Calculated results with some random noise added

{"formula": "zinc-blende SiGe", "sg": "F-43m", "case": "Si vacancy paired with a F atom at an interstitial site, an ordered alloy", "xc": "approximate HSE06", "remark": "v_Si–F_i(+1) can rearrange into a lower defect; v_Si–F_i(0) can rearrange into a lower defect", "transition level above valence band (+1/0) [eV]": 0.58}
{"formula": "wurtzite AlN", "case": "hafnium in place of one aluminum atom paired with lithium in place of one aluminum atom", "xc": "approximate HSE06", "0/-1 charge-state transition energy above the VBM [eV]": 1.17}
{"formula": "4H-SiC", "case": "nearest-neighbor pair of O substituting for C and an As atom occupying a Si site", "xc": "approximate HSE06", "ε(+2/+1) − E_V [eV]": 1.45}
{"formula": "α-Al2O3", "sg": "R-3c", "case": "single Zr atom replacing Al immediately neighbouring substitutional C on the O site", "xc": "approximate HSE06", "remark": "C_O–Zr_Al(+4) may not be converged; the host may rearrange around C_O–Zr_Al(+4)", "+4/+3 thermodynamic level (from VBM) [eV]": 1.73}
{"formula": "beta-Ga2O3", "sg": "C2/m", "case": "nearest-neighbor pair of Zn at a Ga site and substitutional Be on the Ga sublattice", "xc": "approximate HSE06", "0/-1 level, VBM-referenced [eV]": 1.18}
{"formula": "zinc-blende GaP", "case": "complex of sulfur substituting for phosphorus and a vacancy on the phosphorus site", "xc": "approximate HSE06", "remark": "the host may rearrange around S_P–v_P(0); S_P–v_P(-1) can rearrange into a lower defect; the host may rearrange around S_P–v_P(-1); S_P–v_P can rearrange into a lower defect", "0/-1 thermodynamic level (from VBM) [eV]": 1.57}
{"formula": "monoclinic ZrO2", "case": "calcium substituting for zirconium next to magnesium substituting for zirconium", "xc": "approximate HSE06", "remark": "the host may rearrange around Ca_Zr–Mg_Zr(-2)", "transition level above valence band (-2/-4) [eV]": 1.69}
{"formula": "polar orthorhombic HfO2", "case": "first-neighbour pair formed by one Si atom in place of a host Hf atom and a single Sr atom replacing Hf", "xc": "approximate HSE06", "remark": "some electrons of Si_Hf–Sr_Hf(-4) may be the host's own", "E(-2/-4) − E_VBM [eV]": 4.99}
{"formula": "bixbyite In2O3", "case": "Mo_In-N_O pair", "xc": "approximate HSE06", "remark": "the host may rearrange around Mo_In–N_O(+7); Mo_In–N_O(+7) may not be converged; the host may rearrange around Mo_In–N_O(+4)", "+7/+4 thermodynamic level (from VBM) [eV]": 0.07}
{"formula": "diamond cubic Si", "case": "nearest-neighbour pair of a single F interstitial and the V_Si defect", "xc": "approximate HSE06", "transition level above valence band (0/-1) [eV]": 0.61}
{"formula": "cubic Sc2O3", "sg": "Ia-3", "case": "nearest-neighbor pair of substitutional magnesium on the scandium sublattice and a Mg_Sc substitution", "xc": "approximate HSE06", "remark": "the host may rearrange around Mg_Sc–Mg_Sc(+2); the host may rearrange around Mg_Sc–Mg_Sc(+1)", "transition level above valence band (+2/+1) [eV]": 0.49}
{"formula": "Si2N2O", "sg": "Cmc21", "case": "oxygen at a nitrogen site", "xc": "approximate HSE06", "remark": "some electrons of O_N(-3) may be the host's own", "transition level above valence band (-1/-3) [eV]": 6.54}
{"formula": "HfZrO4", "sg": "Pc", "case": "Al_Zr-F_O complex, an ordered alloy", "xc": "approximate HSE06", "transition level above valence band (0/-1) [eV]": 5.72}
{"formula": "hexagonal GeO2", "case": "Y_Ge substitutional defect immediately neighbouring N occupying one O site", "xc": "approximate HSE06", "remark": "N_O–Y_Ge can rearrange into a lower defect", "energy of the 0/-1 transition above the valence band top [eV]": 3.3}
{"formula": "α-quartz SiO2", "case": "Mg on Si's site next to a vacancy of O", "xc": "approximate HSE06", "transition level above valence band (+1/0) [eV]": 1.22}
{"formula": "wurtzite ZnO", "sg": "P63mc", "case": "F-on-O substitution and a single Zn vacancy side by side", "xc": "approximate HSE06", "position of the 0/-1 level above the VBM [eV]": 0.46}